Estimated by a model fitted to DFT

Within ML-estimated r2SCAN+rVV10, ZrMo$_2$(100) (Fd$\bar{3}$m) on a SrRuO$_3$(010) (Pnma) substrate is found to have a work per unit area to separate the interface into two free surfaces of 5.46 J/m^2.

ZrB$_2$(10$\bar{1}$1) (P6/mmm) on a HfO$_2$(100) (P4$_2$/nmc) substrate was studied in ML-estimated r2SCAN+rVV10 (remark: this method failed a lab check: work of separation), where its work per unit area to separate the interface into two free surfaces equals 1.84 J/m^2.

Within ML-estimated r2SCAN+rVV10, AlSb(110) (F$\bar{4}$3m) on a RuTe$_2$(110) (Pa$\bar{3}$) substrate is found to have a work per unit area to separate the interface into two free surfaces of 1.19 J/m^2.

P63/mmc Ti(10-11) on Pnma YAlO3(100) was studied in ML-estimated r2SCAN+rVV10 (remark: this method failed a lab check: work of separation), where its work per unit area to separate the interface into two free surfaces equals 2.62 J/m^2.

HoAs(100) (Fm$\bar{3}$m) on a NbPd$_3$(001) (I4/mmm) substrate was studied in ML-estimated r2SCAN+rVV10, where its work per unit area to separate the interface into two free surfaces equals 2.96 J/m^2.

Within ML-estimated r2SCAN+rVV10, Cu(111) (Fm$\bar{3}$m) on a RuSb$_2$(010) (Pnnm) substrate (remark: this method failed a lab check: work of separation) is found to have a work per unit area to separate the interface into two free surfaces of 1.94 J/m^2.

Within ML-estimated r2SCAN+rVV10, Mo$_2$C(101) (Pbcn) on a WTe$_2$(001) (Pmn2$_1$) substrate is found to have a work per unit area to separate the interface into two free surfaces of 1.7 J/m^2.

Fm-3m HoTe(100) on P63/mmc Sr(10-10) was studied in ML-estimated r2SCAN+rVV10, where its work per unit area to separate the interface into two free surfaces equals 0.92 J/m^2.

Within ML-estimated r2SCAN+rVV10, Pt$_2$B(10$\bar{1}$0) (P6$_3$/mmc) on an AlN(10$\bar{1}$0) (P6$_3$mc) substrate (remark: this method failed a lab check: work of separation) is found to have a work per unit area to separate the interface into two free surfaces of 2.87 J/m^2.

Fd-3m LaRu2(110) on Pm-3m NdCd(110) was studied in ML-estimated r2SCAN+rVV10, where its work per unit area to separate the interface into two free surfaces equals 3.15 J/m^2.

Within ML-estimated r2SCAN+rVV10, Cu$_3$NbS$_4$(110) (P$\bar{4}$3m) on a NaI(110) (Fm$\bar{3}$m) substrate is found to have a work per unit area to separate the interface into two free surfaces of 0.51 J/m^2.

MoGe$_2$(001) (Pnma) on a KAuO$_2$(011) (Pmmm) substrate was studied in ML-estimated r2SCAN+rVV10 (remark: this method failed a lab check: work of separation), where its work per unit area to separate the interface into two free surfaces equals 1.8 J/m^2.

Within ML-estimated r2SCAN+rVV10, HfB$_2$(10$\bar{1}$1) (P6/mmm) on a Mo$_2$GaC(0001) (P6$_3$/mmc) substrate is found to have a work per unit area to separate the interface into two free surfaces of 4.91 J/m^2.

HfN(100) (Fm$\bar{3}$m) on a TaSi$_2$(10$\bar{1}$0) (P6$_4$22) substrate was studied in ML-estimated r2SCAN+rVV10, where its work per unit area to separate the interface into two free surfaces equals 2.8 J/m^2.

Fm-3m Th(111) on P-3m1 HfTe2(0001) was studied in ML-estimated r2SCAN+rVV10, where its work per unit area to separate the interface into two free surfaces equals 1.3 J/m^2.

Within ML-estimated r2SCAN+rVV10, ScAl$_3$(111) (Pm$\bar{3}$m) on a TaN(10$\bar{1}$0) (P$\bar{6}$m2) substrate is found to have a work per unit area to separate the interface into two free surfaces of 2.1 J/m^2.

Within ML-estimated r2SCAN+rVV10, I4/mmm TiGa3(112) on P4/mmm NbRu(111) is found to have a work per unit area to separate the interface into two free surfaces of 3.9 J/m^2.

InGaSb$_2$(001) (P$\bar{4}$m2) [zincblende (100)] on an InSb(100) (F$\bar{4}$3m) substrate was studied in ML-estimated r2SCAN+rVV10, where its work per unit area to separate the interface into two free surfaces equals 1.57 J/m^2.

Cu$_3$Au(111) deposited on Sc-terminated aluminium diboride-structured ScB$_2$(11$\bar{2}$1) was studied in ML-estimated r2SCAN+rVV10 (remark: this method has passed no lab check, and failed one on pairs that react), where its reversible work per unit area to separate the interface into two free surfaces equals 2.44 J/m^2.

Within ML-estimated r2SCAN+rVV10, BaMg$_2$Bi$_2$(10$\bar{1}$1) (P$\bar{3}$m1) on a RuAl$_2$(111) (Fddd) substrate is found to have a work per unit area to separate the interface into two free surfaces of 1.41 J/m^2.

Within ML-estimated r2SCAN+rVV10, Pt(111) (Fm$\bar{3}$m) on a HfSi$_2$(010) (Cmcm) substrate is found to have a work per unit area to separate the interface into two free surfaces of 4.93 J/m^2.

Pt$_3$Si(110) (C2/m) on a CaMg$_2$Sb$_2$(0001) (P$\bar{3}$m1) substrate was studied in ML-estimated r2SCAN+rVV10 (remark: this method failed a lab check: work of separation), where its work per unit area to separate the interface into two free surfaces equals 1.84 J/m^2.

Within ML-estimated r2SCAN+rVV10, In(110) (I4/mmm) on a MgF$_2$(101) (P4$_2$/mnm) substrate (remark: this method failed a lab check: work of separation) is found to have a work per unit area to separate the interface into two free surfaces of 0.26 J/m^2.

Within ML-estimated r2SCAN+rVV10, Os(0001) (P6$_3$/mmc) on a CuInSe$_2$(101) (I$\bar{4}$2d) substrate (remark: this method failed a lab check: work of separation) is found to have a work per unit area to separate the interface into two free surfaces of 1.93 J/m^2.